Within ML-DFT-r2SCAN, Zr7TiIr4Rh4 intermetallic (No. 63) is found to have a ρ0λ product of 18 ×10⁻¹⁶ Ω m².